Surrogate-model predictions

With estimated r2SCAN+rVV10, we obtain for RbN₃(100) on top of GaSe(0001) (P6₃/mmc) a work of separation of 0.25 J/m².

With estimated r2SCAN+rVV10, we obtain for I4/mcm Ta5Si3(211) on Cmcm CaAg(010) a work of separation of 2 J/m².

With estimated r2SCAN+rVV10, we obtain for Ta(100) on top of triclinic HfZrO₄(001) [baddeleyite (001)] (remark: this method failed a lab check: work of separation) a work of separation of 2.41 J/m².

With estimated r2SCAN+rVV10, we obtain for P21/m TaSe3(10-2) on Fm-3m KI(110) (remark: this method failed a lab check: work of separation) a work of separation of 0.2 J/m².

Calculations on MoC(11-20) on top of SrZrN₂(10-14) with estimated r2SCAN+rVV10 (remark: this method failed a lab check: work of separation) yield a work of separation of 1.62 J/m².

Calculations on ScGe₂(010) on top of ThCl₄(001) with estimated r2SCAN+rVV10 (remark: this method failed a lab check: work of separation) yield a work of separation of 0.97 J/m².

Calculations on Si₂N₂O(110) on top of MgTiO₃(01-12) with estimated r2SCAN+rVV10 yield a work of separation of 2.79 J/m².

Calculations on P63/mmc Ti(10-10) on P-62m TaN(10-11) with estimated r2SCAN+rVV10 yield a work of separation of 4.97 J/m².